# Learned estimates of DFT results for possibly hypothetical materials

When Pd8Sb2S in C2/m is calculated with ML-r2SCAN, the absorption cross section per unit volume of a small sphere in water from 700 to 1350 nm is 5.85 μm²/μm³.
When LaHf10PdAu8 in P4/mmm is calculated with ML-r2SCAN, the absorption cross section per unit volume of a small sphere in water from 700 to 1350 nm is 5.37 μm²/μm³.
We ran ML-r2SCAN on Zn2Zr3Al in Pmc21 and found that its absorption cross section per unit volume of a small sphere in water from 700 to 1350 nm is 4.70 μm²/μm³.
When Ba2CuZn4Al3 in P-4m2 is calculated with ML-r2SCAN, the absorption cross section per unit volume of a small sphere in water from 700 to 1350 nm is 5.61 μm²/μm³.
When NiCr5S8 in F-43m is calculated with ML-r2SCAN, the absorption cross section per unit volume of a small sphere in water from 700 to 1350 nm is 7.07 μm²/μm³.
We ran ML-r2SCAN on Ba4Pd2Ga5 in P2/m and found that its absorption cross section per unit volume of a small sphere in water from 700 to 1350 nm is 6.52 μm²/μm³.
When Ca2NdRuC4 in C2/m is calculated with ML-r2SCAN, the absorption cross section per unit volume of a small sphere in water from 700 to 1350 nm is 7.97 μm²/μm³.
We ran ML-r2SCAN on Sc4Ag2InGa in R-3m and found that its absorption cross section per unit volume of a small sphere in water from 700 to 1350 nm is 7.04 μm²/μm³.
We ran ML-r2SCAN on ZrInZn in Immm and found that its absorption cross section per unit volume of a small sphere in water from 700 to 1350 nm is 5.09 μm²/μm³.
We ran ML-r2SCAN on Hf5Mo10Ir6Pt3 in P-3m1 and found that its absorption cross section per unit volume of a small sphere in water from 700 to 1350 nm is 3.43 μm²/μm³.
We ran ML-r2SCAN on Co3NiCu8 in P3m1 and found that its absorption cross section per unit volume of a small sphere in water from 700 to 1350 nm is 3.47 μm²/μm³.
When BaAg2Ge2 in I4/mmm is calculated with ML-r2SCAN, the absorption cross section per unit volume of a small sphere in water from 700 to 1350 nm is 11.5 μm²/μm³.
We ran ML-r2SCAN on Nd5Sc8GeSb2Ir3 in C2/m and found that its absorption cross section per unit volume of a small sphere in water from 700 to 1350 nm is 6.12 μm²/μm³.
When Ca7YSi4Sn12Ir16 in P63mc is calculated with ML-r2SCAN, the absorption cross section per unit volume of a small sphere in water from 700 to 1350 nm is 5.44 μm²/μm³.
When Cu6NiO8 in Fm-3m is calculated with ML-r2SCAN, the absorption cross section per unit volume of a small sphere in water from 700 to 1350 nm is 10.1 μm²/μm³.
We ran ML-r2SCAN on Sr2Zn3Cu5 in Ibam and found that its absorption cross section per unit volume of a small sphere in water from 700 to 1350 nm is 3.45 μm²/μm³.
We ran ML-r2SCAN on ErTiSi in I41md and found that its absorption cross section per unit volume of a small sphere in water from 700 to 1350 nm is 5.29 μm²/μm³.
We ran ML-r2SCAN on Cu4MgGa in P2/c and found that its absorption cross section per unit volume of a small sphere in water from 700 to 1350 nm is 1.95 μm²/μm³.
We ran ML-r2SCAN on La3Mg4Zr9Bi8 in Pm and found that its absorption cross section per unit volume of a small sphere in water from 700 to 1350 nm is 5.24 μm²/μm³.
We ran ML-r2SCAN on Pt8CuCa2 in C2/m and found that its absorption cross section per unit volume of a small sphere in water from 700 to 1350 nm is 3.61 μm²/μm³.
We ran ML-r2SCAN on BaSc2Ir in P4/mmm and found that its absorption cross section per unit volume of a small sphere in water from 700 to 1350 nm is 6.47 μm²/μm³.
We ran ML-r2SCAN on Hf3Mn12SiN13 in Pm-3m and found that its absorption cross section per unit volume of a small sphere in water from 700 to 1350 nm is 7.82 μm²/μm³.
We ran ML-r2SCAN on Dy2Au2Sn in P42/mnm and found that its absorption cross section per unit volume of a small sphere in water from 700 to 1350 nm is 4.09 μm²/μm³.
When WFe3Ni12 in P4/mmm is calculated with ML-r2SCAN, the absorption cross section per unit volume of a small sphere in water from 700 to 1350 nm is 2.58 μm²/μm³.
We ran ML-r2SCAN+rVV10 on Ti5In2Sb in I4/mcm and found that its absorption cross section per unit volume of a small sphere in water from 700 to 1350 nm is 5.54 μm²/μm³.
We ran ML-r2SCAN on Ho2NiSn6 in Cmmm and found that its absorption cross section per unit volume of a small sphere in water from 700 to 1350 nm is 4.25 μm²/μm³.
When MgPd2Ga in I4/mmm is calculated with ML-r2SCAN, the absorption cross section per unit volume of a small sphere in water from 700 to 1350 nm is 2.46 μm²/μm³.
We ran ML-r2SCAN on Hf2AlNi2Pd2Bi4 in Pm and found that its absorption cross section per unit volume of a small sphere in water from 700 to 1350 nm is 4.07 μm²/μm³.
We ran ML-r2SCAN on Ba9Sr2Mn3Fe4IrAu3 in P-4m2 and found that its absorption cross section per unit volume of a small sphere in water from 700 to 1350 nm is 7.51 μm²/μm³.
We ran ML-r2SCAN+U on Na3Mn4F12 in Im-3m and found that its absorption cross section per unit volume of a small sphere in water from 700 to 1350 nm is 9.1 μm²/μm³.
When Ca2LaPd2 in P21/m is calculated with ML-r2SCAN, the absorption cross section per unit volume of a small sphere in water from 700 to 1350 nm is 7.08 μm²/μm³.
When GeAlSn in F-43m is calculated with ML-r2SCAN, the absorption cross section per unit volume of a small sphere in water from 700 to 1350 nm is 10.5 μm²/μm³.